Output of a DFT surrogate for real and hypothetical materials (not calculations).

[ML-r2SCAN+rVV10] cubic Rb2TcI6 in Fm-3m: predicted minimum direct band gap = 1.11 eV